Estimates, from a fitted model

# ML-estimated Debye temperature [K]; ML-estimated thermal conductivity [W/(m K)]; ML-estimated mean atomic volume [Å³]; ML-estimated highest Γ-point phonon frequency [cm⁻¹]; ML-estimated melting temperature [K]
P0.97Bi0.03 = 310 7.9 20.4 512 853